# Machine-learning estimates for known or invented materials (not calculations)

ML-r²SCAN run on rhombohedral GaGe2As (R3m, no. 160), at T = 300 K finished: tunnelling percent of conductivity = 0.3
ML-r2SCAN+rVV10 run on I4/mmm Pa(110) on Im-3m W(110), fit 3 finished: contact potential = -1.39 eV
ML-r2SCAN shifted to the HSE06 gap run on Cs2Fe2O3F2 (C2/m) finished: Abbe number = 24.7
ML-r²SCAN run on cubic Hf6Ir7Ga16 (Fm-3m, no. 225) finished: interband ε2 (3 eV) = 15.0
ML-r²SCAN run on orthorhombic URuSi (Pnma, no. 62) finished: absorption of a small sphere in water (400 to 700 nm) = 11.0 μm²/μm³
ML-r²SCAN run on LaAu8Zn4 (I4/mmm) finished: reflectance (450 nm) = 63.2 %
ML-r²SCAN run on Ta4ZnC2As (P-6m2) finished: density = 13.0 g/cm³
ML-r²SCAN run on monoclinic Y4Ru5Pt2 (P2/m, no. 10) finished: elastic constant (C13) = 100 GPa
ML-HSE run on GdMoS4 (I41/amd) finished: refractive index = 2.69
ML-r²SCAN run on orthorhombic RaSrB4O8 (Pmc2_1, no. 26) finished: distance to the next conduction band = 0.81 eV
ML-r2SCAN with HSE06 band edges run on tetragonal aluminium tantalate (I4_1md, no. 109), lithium interstitial (Li_i), growth conditions most conducive to defect formation (remark: further charges may be stable) finished: formation energy with Fermi level at valence band top (charge 0) = 1.34 eV
ML-r2SCAN+U run on orthorhombic PuV2RhPbO11 (P2_12_12_1, no. 19) finished: elastic constant (C12) = 46 GPa
ML-r²SCAN run on cubic Co2IrAl (F-43m, no. 216) finished: wavelength (dip in reflectance) = 428 nm
ML-r²SCAN run on rhombohedral CsSr2IO6 (R3, no. 146) finished: estimated least direct gap with spin-orbit coupling = 3.26 eV
ML-r²SCAN run on monoclinic La3Co2Si4 (C2/m, no. 12) finished: hydrostatic bulk modulus = 86 GPa
ML-r2SCAN shifted to the HSE06 gap run on monoclinic Rb5ReO6 (C2/m, no. 12) finished: Abbe number = 15.4
ML-r²SCAN run on rhombohedral V5BFe2 (R-3, no. 148) finished: unscreened plasma energy of free electrons = 2.65 eV
ML-r²SCAN run on tetragonal ZnGa3N4 (I-42m, no. 121) finished: lowest plasmon = 1.9 eV
ML-r²SCAN run on hexagonal Ni6Ag2Fe (P-62m, no. 189) finished: sunlight absorbed by an opaque piece = 30.1 %
ML-r²SCAN run on Er2SiO4C (I4/mmm) finished: mean phonon frequency = 421 cm-1
ML-r2SCAN+rVV10 run on orthorhombic vanadium diantimonide (Pmn2_1, no. 31) finished: highest plasma frequency = 1.42 eV
ML-r²SCAN run on cubic SrAg2Mg10 (Im-3m, no. 229) finished: states at Fermi level = 0.442 per eV per atom
ML-r²SCAN run on ZrBeGaAl (Pmmm) finished: width of hyperbolic range = 0.000 eV
ML-r²SCAN run on monoclinic P3O7F (Cm, no. 8) finished: electron polaron mass = 0.90 m_e